ML-DFT (r2SCAN) gives ZrAuGa4 (space group Cmcm) a volume-normalized absorption cross section of a small nanosphere in water (700–1350 nm) of 3.50 μm²/μm³.

ML-DFT (r2SCAN) gives CaRhAu4Ga2 (space group R-3m) a volume-normalized absorption cross section of a small nanosphere in water (700–1350 nm) of 4.16 μm²/μm³.

ML-DFT (r2SCAN) predicts that Nb2Ni2Ga3 (space group C2/m) has a volume-normalized absorption cross section of a small nanosphere in water (700–1350 nm) of 4.46 μm²/μm³.

ML-DFT (r2SCAN) gives Hf4Zn3 (space group P6/mmm) a volume-normalized absorption cross section of a small nanosphere in water (700–1350 nm) of 5.15 μm²/μm³.

ML-DFT (r2SCAN) predicts that In8CuPd2 (space group Immm) has a volume-normalized absorption cross section of a small nanosphere in water (700–1350 nm) of 2.20 μm²/μm³.

ML-DFT (r2SCAN) gives EuNi2Ge2 (space group I4/mmm) a volume-normalized absorption cross section of a small nanosphere in water (700–1350 nm) of 8.60 μm²/μm³.

ML-DFT (r2SCAN) predicts that SrRhPtPb2 (space group P4/nmm) has a volume-normalized absorption cross section of a small nanosphere in water (700–1350 nm) of 5.56 μm²/μm³.

ML-DFT (r2SCAN) predicts that Sc4Mn3Ga4FeRh4 (space group Pmmm) has a volume-normalized absorption cross section of a small nanosphere in water (700–1350 nm) of 5.45 μm²/μm³.

ML-DFT (r2SCAN) predicts that Sr2Au6Al3 (space group R-3c) has a volume-normalized absorption cross section of a small nanosphere in water (700–1350 nm) of 4.83 μm²/μm³.

ML-DFT (r2SCAN) predicts that Cs3HfO2 (space group I4/mmm) has a volume-normalized absorption cross section of a small nanosphere in water (700–1350 nm) of 20.0 μm²/μm³.

ML-DFT (r2SCAN) gives TiRu2 (space group Cm) a volume-normalized absorption cross section of a small nanosphere in water (700–1350 nm) of 2.68 μm²/μm³.

ML-DFT (r2SCAN) gives In4Ga6Pt5 (space group P321) a volume-normalized absorption cross section of a small nanosphere in water (700–1350 nm) of 4.35 μm²/μm³.